{"formula": "Ba2RaZnO4", "sg": "P-42m", "xc": "ML-r2SCAN", "bulk modulus B_0 [GPa]": 73}
{"formula": "LiCa6Co(CO3)8", "sg": "I-4", "xc": "ML-r²SCAN+U", "shear modulus [GPa]": 31}
{"formula": "AgIn5Se8", "sg": "P-42m", "case": "Sn on In's site", "xc": "ML-r²SCAN+rVV10 with HSE06 band edges", "remark": "further charges may be stable", "(+/0) charge transition level above the VBM [eV]": 1.1}
{"formula": "P4/nmm SrTiN2(001) on F-43m CdS(110)", "xc": "ML-r²SCAN+rVV10 with HSE06 band edges", "valence-band offset (SrTiN2 minus CdS) [eV]": 1.1}
{"formula": "Ag0.18In0.1Se0.72 glass", "xc": "ML-r²SCAN+rVV10", "remark": "a learned potential made the glass", "energy of formation [eV atom⁻¹]": -0.1}
{"formula": "Co2S", "sg": "P63/mmc", "xc": "ML-r²SCAN+D4", "formation energy per atom [eV atom⁻¹]": -0.1}
{"formula": "LiFeF3", "sg": "P2_1/m", "xc": "ML-r²SCAN+U and HSE06", "static dielectric constant κ": 7}
{"formula": "Hf5W3O19", "sg": "P-1", "xc": "ML-r2SCAN", "bulk modulus B_0 [GPa]": 150}
{"formula": "NiSi2(111) covered by YCu5(0001)", "xc": "ML-r²SCAN+rVV10", "remark": "this method failed a lab check", "interface separation energy [J/m²]": 2.9}
{"formula": "Co2TaAl(10-17)", "sg": "R-3m", "xc": "ML-r2SCAN", "WF [eV]": 4.4}
{"formula": "Ga0.3Si0.24S0.46 glass", "xc": "ML-r²SCAN+D3", "remark": "a learned potential made the glass", "estimated bandgap energy with band tails omitted [eV]": 1.9}
{"formula": "CaTa2N4", "sg": "R-3m", "xc": "ML-r2SCAN", "direction-averaged coefficient of linear thermal expansion (CLTE) at 300 K [ppm/°C]": 9}
{"formula": "K4SnS4", "sg": "P-421c", "case": "Sn on K's site", "xc": "ML-DD-RSH-CAM", "remark": "further charges may be stable", "(+/0) charge transition level above the VBM [eV]": 3.2}
{"formula": "tin dioxide", "sg": "Pbcn", "case": "Co dopant on a Sn site, under the most favorable growth conditions for the defect", "xc": "ML-r²SCAN with HSE06 band edges", "remark": "further charges may be stable", "formation energy with the Fermi level at midgap [eV]": 2.0}
{"formula": "Hf0.41Y0.39Al0.2O1.705 glass", "xc": "ML-r²SCAN with HSE06's shift", "remark": "a learned potential made the glass; this method failed a lab check", "estimated Tauc bandgap E_g [eV]": 5.6}
{"formula": "Zn2WO4", "sg": "C2/c", "case": "Dy dopant on a Zn site, under the most favorable growth conditions for the defect", "xc": "ML-r²SCAN with HSE06 band edges", "remark": "further charges may be stable", "formation energy with the Fermi level at midgap [eV]": 2.4}
{"formula": "Mg3ZnFe4C8N16", "sg": "P-62c", "xc": "ML-r2SCAN", "estimated band gap [eV]": 0.2}
{"formula": "NbPd6Rh", "sg": "P4/mmm", "xc": "ML-r2SCAN", "bulk modulus B_0 [GPa]": 202}
{"formula": "Nb0.42W0.32Ti0.19Si0.07O2.53 glass", "xc": "ML-r²SCAN with HSE06's shift", "remark": "a learned potential made the glass; this method failed a lab check", "estimated Tauc bandgap E_g [eV]": 4.1}
{"formula": "Sr2Au3In", "sg": "Pmm2", "xc": "ML-r2SCAN", "shear modulus [GPa]": 19}
{"formula": "Ba11P10", "sg": "Immm", "case": "Ge on P's site", "xc": "ML-HSE06", "remark": "further charges may be stable", "(0/−) charge transition level above the VBM [eV]": 0.5}
{"formula": "Ba in the Ir matrix (T = 500 K)", "xc": "ML-r2SCAN", "segregation free energy at grain boundaries (ΔF_seg) [eV]": -2.7}
{"formula": "PaSbS2O3", "sg": "I4mm", "xc": "ML-r2SCAN", "ε_∞": 7.8}
{"formula": "Ti6AlBi", "sg": "P-6m2", "xc": "ML-r2SCAN", "estimated band gap [eV]": 0.0}
{"formula": "double perovskite Ba2TmNbO6", "case": "Ti dopant on a Nb site", "xc": "ML-HSE06", "remark": "further charges may be stable; 4f levels left out", "(0/−) charge transition level above the VBM [eV]": 0.8}
{"formula": "Ba3CaPdO6", "sg": "R-3c", "xc": "ML-HSE06", "estimated band gap [eV]": 3.6}
{"formula": "Sr3Fe2O4F2", "sg": "I4/mmm", "xc": "ML-r²SCAN+U and HSE06", "static dielectric constant κ": 14}
{"formula": "AcFePO2", "sg": "Cmcm", "xc": "ML-r2SCAN", "estimated band gap [eV]": 0.0}
{"formula": "HgCd3S4(114)", "sg": "P-4m2", "case": "from the bulk band edges", "xc": "ML-HSE06", "VBM depth below vacuum [eV]": 6.5}
{"formula": "amorphous Mg46Ca34Si20 oxide", "xc": "ML-r²SCAN+rVV10", "remark": "a learned potential made the glass", "E [GPa]": 93}
{"formula": "amorphous Te89Ni11 oxide", "xc": "ML-r²SCAN+rVV10", "remark": "a learned potential made the glass", "density ρ [g/cm^3]": 5.6}
{"formula": "Ba6BiSb2As", "sg": "P2_1/c", "xc": "ML-r²SCAN+rVV10", "estimated band gap [eV]": 1.0}